formula; functional; remark; result
interface of CaHfO3 with SrSn0.5Hf0.5O3, coherently strained to (001)-oriented K0.5Na0.5NbO3; an ML model of a dielectric-dependent hybrid + SOC; this method failed a lab check; CBO (SrHf0.5Sn0.5O3 relative to CaHfO3) 0.01 eV
interface of β-Ga1.5In0.5O3 with β-Al0.75In0.5Ga0.75O3, coherently strained to (010)-oriented β-AlGaO3; an ML model of a dielectric-dependent hybrid + SOC; this method failed a lab check; CBO (β-Al0.75In0.5Ga0.75O3 relative to β-In0.5Ga1.5O3) 0.47 eV
interface of BiLu0.25Al0.75O3 with KTaO3, coherently strained to (001)-oriented LaGaO3; an ML model of a dielectric-dependent hybrid + SOC; this method failed a lab check; CBO (KTaO3 relative to BiAl0.75Lu0.25O3) -0.02 eV
interface of SrTi0.75Zr0.25O3 with KTaO3, coherently strained to (001)-oriented KTaO3; an ML model of a dielectric-dependent hybrid + SOC; this method failed a lab check; CBO (KTaO3 relative to SrZr0.25Ti0.75O3) -0.09 eV
interface of β-Ga0.75Al1.25O3 with β-Ga0.5Al1.5O3, coherently strained to (−201)-oriented β-Ga2O3; an ML model of a dielectric-dependent hybrid + SOC; this method failed a lab check; CBO (β-Al1.5Ga0.5O3 relative to β-Al1.25Ga0.75O3) 0.18 eV
interface of SrHfO3 with LaGaO3, coherently strained to (001)-oriented PbSn0.75Ti0.25O3; an ML model of a dielectric-dependent hybrid + SOC; this method failed a lab check; CBO (LaGaO3 relative to SrHfO3) -0.58 eV
interface of KNbO3 with PbHfO3, coherently strained to (001)-oriented SrZr0.5Sn0.5O3; an ML model of a dielectric-dependent hybrid + SOC; this method failed a lab check; CBO (PbHfO3 relative to KNbO3) 1.19 eV
interface of β-AlGaO3 with β-Al0.5In0.25Ga1.25O3, coherently strained to (−201)-oriented β-Al0.75Ga1.25O3; an ML model of a dielectric-dependent hybrid + SOC; this method failed a lab check; CBO (β-Al0.5In0.25Ga1.25O3 relative to β-AlGaO3) -0.63 eV
interface of AgTaO3 with Pb0.5Ba0.5SnO3, coherently strained to (001)-oriented KTaO3; an ML model of a dielectric-dependent hybrid + SOC; this method failed a lab check; CBO (Ba0.5Pb0.5SnO3 relative to AgTaO3) -0.42 eV
interface of KSb0.5Ta0.5O3 with BiGaO3, coherently strained to (001)-oriented BiAl0.75Lu0.25O3; an ML model of a dielectric-dependent hybrid + SOC; this method failed a lab check; CBO (BiGaO3 relative to KTa0.5Sb0.5O3) -0.71 eV
Y0.5Bi0.5Al0.25In0.75O3/Ba0.5Sr0.5TiO3 on SrTiO3(001); an ML model of a dielectric-dependent hybrid + SOC; this method failed a lab check; CBO (Ba0.5Sr0.5TiO3 relative to Y0.5Bi0.5Al0.25In0.75O3) -1.48 eV
β-AlGaO3/β-Ga2O3 on β-Al0.75In0.25GaO3(010); an ML model of a dielectric-dependent hybrid + SOC; this method failed a lab check; CBO (β-Ga2O3 relative to β-AlGaO3) -1.08 eV
interface of β-Ga1.5In0.5O3 with β-Ga1.25Al0.75O3, coherently strained to (−201)-oriented β-AlIn0.25Ga0.75O3; an ML model of a dielectric-dependent hybrid + SOC; this method failed a lab check; CBO (β-Al0.75Ga1.25O3 relative to β-In0.5Ga1.5O3) 0.78 eV
interface of β-Ga1.5Al0.5O3 with β-Al0.25In0.25Ga1.5O3, coherently strained to (−201)-oriented β-Lu2O3; an ML model of a dielectric-dependent hybrid + SOC; this method failed a lab check; CBO (β-Al0.25In0.25Ga1.5O3 relative to β-Al0.5Ga1.5O3) -0.21 eV
interface of La0.5Bi0.5Ga0.75In0.25O3 with LaGaO3, coherently strained to (001)-oriented KTaO3; an ML model of a dielectric-dependent hybrid + SOC; this method failed a lab check; CBO (LaGaO3 relative to La0.5Bi0.5Ga0.75In0.25O3) 0.80 eV
interface of Pb0.5Ba0.5TiO3 with NaNbO3, coherently strained to (001)-oriented SrTiO3; an ML model of a dielectric-dependent hybrid + SOC; this method failed a lab check; CBO (NaNbO3 relative to Ba0.5Pb0.5TiO3) -0.15 eV
interface of PbGe0.75Ti0.25O3 with LaY0.5Al0.5O3, coherently strained to (001)-oriented BaSnO3; an ML model of a dielectric-dependent hybrid + SOC; this method failed a lab check; CBO (LaAl0.5Y0.5O3 relative to PbTi0.25Ge0.75O3) 3.23 eV
interface of β-AlGa0.75In0.25O3 with β-Ga2O3, coherently strained to (001)-oriented β-Sc2O3; an ML model of a dielectric-dependent hybrid + SOC; this method failed a lab check; CBO (β-Ga2O3 relative to β-AlIn0.25Ga0.75O3) -0.55 eV
interface of β-Ga1.5Al0.5O3 with β-Al1.25In0.25Ga0.5O3, coherently strained to (010)-oriented β-Al1.25Ga0.75O3; an ML model of a dielectric-dependent hybrid + SOC; this method failed a lab check; CBO (β-Al1.25In0.25Ga0.5O3 relative to β-Al0.5Ga1.5O3) 0.21 eV
interface of AgNbO3 with LaY0.5Al0.5O3, coherently strained to (001)-oriented Ba0.5Ca0.5Hf0.75Ge0.25O3; an ML model of a dielectric-dependent hybrid + SOC; this method failed a lab check; CBO (LaAl0.5Y0.5O3 relative to AgNbO3) 3.59 eV
interface of LaScO3 with La0.5Bi0.5Al0.25Sc0.75O3, coherently strained to (001)-oriented BaSnO3; an ML model of a dielectric-dependent hybrid + SOC; this method failed a lab check; CBO (La0.5Bi0.5Al0.25Sc0.75O3 relative to LaScO3) -1.53 eV
interface of SrTi0.75Sn0.25O3 with KTaO3, coherently strained to (001)-oriented PbSnO3; an ML model of a dielectric-dependent hybrid + SOC; this method failed a lab check; CBO (KTaO3 relative to SrSn0.25Ti0.75O3) -0.05 eV
interface of AgNb0.75Ta0.25O3 with PbHfO3, coherently strained to (001)-oriented BaZrO3; an ML model of a dielectric-dependent hybrid + SOC; this method failed a lab check; CBO (PbHfO3 relative to AgTa0.25Nb0.75O3) 1.04 eV
β-Al1.25In0.25Ga0.5O3/β-Al0.25Ga1.75O3 on β-In0.5Ga1.5O3(−201); an ML model of a dielectric-dependent hybrid + SOC; this method failed a lab check; CBO (β-Al0.25Ga1.75O3 relative to β-Al1.25In0.25Ga0.5O3) -0.61 eV
BaTiO3/NaSbO3 on NdGaO3(001); an ML model of a dielectric-dependent hybrid + SOC; this method failed a lab check; CBO (NaSbO3 relative to BaTiO3) -0.85 eV
interface of Pb0.5Ba0.5TiO3 with LaIn0.75Sc0.25O3, coherently strained to (001)-oriented LaAlO3; an ML model of a dielectric-dependent hybrid + SOC; this method failed a lab check; CBO (LaSc0.25In0.75O3 relative to Ba0.5Pb0.5TiO3) 2.31 eV
β-In0.5Ga1.5O3/β-Al1.25In0.25Ga0.5O3 on β-Al0.5In0.5GaO3(−201); an ML model of a dielectric-dependent hybrid + SOC; this method failed a lab check; CBO (β-Al1.25In0.25Ga0.5O3 relative to β-In0.5Ga1.5O3) 0.75 eV
Ba0.5Ca0.5ZrO3/LaScO3 on BaZrO3(001); an ML model of a dielectric-dependent hybrid + SOC; this method failed a lab check; CBO (LaScO3 relative to Ba0.5Ca0.5ZrO3) 0.90 eV
interface of β-Ga0.5Al1.5O3 with β-Al0.75In0.5Ga0.75O3, coherently strained to (010)-oriented β-AlGaO3; an ML model of a dielectric-dependent hybrid + SOC; this method failed a lab check; CBO (β-Al0.75In0.5Ga0.75O3 relative to β-Al1.5Ga0.5O3) -1.71 eV
interface of Ag0.5K0.5NbO3 with PbHfO3, coherently strained to (001)-oriented La0.5Bi0.5Al0.25In0.75O3; an ML model of a dielectric-dependent hybrid + SOC; this method failed a lab check; CBO (PbHfO3 relative to K0.5Ag0.5NbO3) 1.13 eV
interface of LaY0.25Lu0.75O3 with BaZrO3, coherently strained to (001)-oriented BaSnO3; an ML model of a dielectric-dependent hybrid + SOC; this method failed a lab check; CBO (BaZrO3 relative to LaLu0.75Y0.25O3) -1.99 eV
La0.5Bi0.5Al0.75In0.25O3/PbZr0.5Sn0.5O3 on SrTiO3(001); an ML model of a dielectric-dependent hybrid + SOC; this method failed a lab check; CBO (PbZr0.5Sn0.5O3 relative to La0.5Bi0.5Al0.75In0.25O3) -0.70 eV